Learned estimates of DFT results for possibly hypothetical materials (not first-principles results):

At the ML-r2SCAN level, a NiThF6(101) slab (Ima2, no. 46) shows an ionization potential of 7.41 eV. At the ML-r2SCAN level, a Nb2VO4(100) slab (C2/c, no. 15) shows an ionization potential of 3.44 eV. According to ML-r2SCAN+rVV10, the (010) surface of CaAc7C9O11 (P-1) has an ionization potential of 3.45 eV. According to ML-r2SCAN, a Sr2ZnGe2O7 melilite(001) slab has an ionization potential of 3.45 eV. According to ML-r2SCAN+rVV10, the (10-1) surface of C12H17NOZn (P-1) has an ionization potential of 4.91 eV. At the ML-r2SCAN level, an AcOF(0001) slab (R-3m, no. 166) shows an ionization potential of 5.56 eV. According to ML-r2SCAN, a GeAsP(101) slab (P21, no. 4) has an ionization potential of 5.37 eV. According to ML-r2SCAN, a Rb7O2Cl3(104) slab (I4/mmm, no. 139) has an ionization potential of 2.23 eV. According to ML-r2SCAN+rVV10, a C5H5F5O2Zn(10-1) slab (P-1, no. 2) has an ionization potential of 6.79 eV. At the ML-PBEsol level, the (010) surface of SrMg2MoN4 (Pmn21) shows an ionization potential of 4.12 eV. According to ML-r2SCAN+U, the (010) surface of Ti2SiO6 (P2) has an ionization potential of 8.22 eV. At the ML-r2SCAN+rVV10 level, a Lu2Sn2SO8(01-14) slab (P-3m1, no. 164) shows an ionization potential of 5.48 eV.